Neural-network predictions for known or invented materials:

Task: estimate the ML-DFT (r2SCAN) result for the (010) surface of NdPa2BiO8 (Pmmn) (from the bulk band edges) (remark: 4f levels left out).
Answer: ionisation energy 5.52 eV

Task: estimate the ML-hybrid DFT (HSE06) result for a (30-2) slab of monoclinic Au₂ZnF₈ (#14) (from the bulk band edges).
Answer: ionisation energy 10.67 eV

Q: What does ML-hybrid DFT (HSE06) give for the (11-20) surface of Ag2UF6 (P-3) (from the bulk band edges)?
A: The ionisation energy is 7.16 eV.

Task: estimate the ML-r²SCAN+rVV10 result for a (510) slab of monoclinic In₂Ba₃Se₆ (#15) (from the bulk band edges).
Answer: ionisation energy 5.16 eV

Task: estimate the ML-hybrid DFT (HSE06) result for a (101) slab of tetragonal ZrP₂Te₆ (#84) (from the bulk band edges).
Answer: ionisation energy 5.39 eV

Q: What does ML-hybrid DFT (HSE06) give for a (011) slab of orthorhombic MnTl₂Te₂ (#72) (from the bulk band edges)?
A: The ionisation energy is 4.75 eV.

Task: estimate the ML-hybrid DFT (HSE06) result for a (010) slab of orthorhombic WGa₃Li₁₅S₁₄ (#29) (from the bulk band edges).
Answer: ionisation energy 4.70 eV

Task: estimate the ML-hybrid DFT (HSE06) result for a (20-21) slab of trigonal PuLiCsCl₆ (#163) (from the bulk band edges).
Answer: ionisation energy 7.94 eV

Task: estimate the ML-r²SCAN+rVV10 result for the (100) surface of Cs2Si2Se5 (C2/c) (from the bulk band edges).
Answer: ionisation energy 4.96 eV

Task: estimate the ML-r²SCAN+rVV10 result for the (11-1) surface of Li2Ba2ThS5 (C2/m) (from the bulk band edges).
Answer: ionisation energy 5.16 eV

Task: estimate the ML-DFT (r2SCAN) result for a (10-13) slab of hexagonal B₆O₃N₄ (#176) (from the bulk band edges).
Answer: ionisation energy 7.03 eV

Task: estimate the ML-r²SCAN+U result for a (11-1) slab of monoclinic CeAsO₃ (#14) (from the bulk band edges).
Answer: ionisation energy 4.71 eV

Task: estimate the ML-DFT (r2SCAN) result for a (001) slab of tetragonal LaEuCd₂CoH₁₂Ru (#99) (from the bulk band edges).
Answer: ionisation energy 3.39 eV

Task: estimate the ML-DFT (r2SCAN) result for a (001) slab of monoclinic Nb₃FeO₈ (#14) (from the bulk band edges).
Answer: ionisation energy 4.57 eV

Q: What does ML-hybrid DFT (HSE06) give for the (10-10) surface of AgScO2 (P63/mmc) (from the bulk band edges)?
A: The ionisation energy is 6.36 eV.

Q: What does ML-r²SCAN+rVV10 give for a (201) slab of cubic KCsO (#198) (from the bulk band edges)?
A: The ionisation energy is 1.93 eV.

Q: What does ML-r²SCAN+U give for the (01-1) surface of VW3(PO4)6 (P1) (from the bulk band edges)?
A: The ionisation energy is 7.27 eV.

Q: What does ML-hybrid DFT (HSE06) give for a (100) slab of monoclinic NbMgLaSrO₆ (#7) (from the bulk band edges)?
A: The ionisation energy is 7.30 eV.

Task: estimate the ML-hybrid DFT (HSE06) result for a (101) slab of orthorhombic LaBCuS₃ (#62) (from the bulk band edges).
Answer: ionisation energy 5.73 eV

Q: What does ML-hybrid DFT (HSE06) give for a (11-21) slab of trigonal ZnCuDyP₂ (#156) (from the bulk band edges) (remark: 4f levels left out)?
A: The ionisation energy is 4.17 eV.

Q: What does ML-DFT (r2SCAN) give for a (001) slab of orthorhombic Ba₂OSe (#62) (from the bulk band edges)?
A: The ionisation energy is 3.76 eV.

Q: What does ML-hybrid DFT (HSE06) give for a (110) slab of monoclinic CsAsSe₂ (#14) (from the bulk band edges)?
A: The ionisation energy is 4.67 eV.

Task: estimate the ML-r²SCAN+rVV10 result for a (101) slab of monoclinic Si₃F₈ (#14) (from the bulk band edges).
Answer: ionisation energy 7.86 eV

Task: estimate the ML-DFT (r2SCAN) result for the (100) surface of Ag3NbS4 (P-43m) (from the bulk band edges).
Answer: ionisation energy 4.58 eV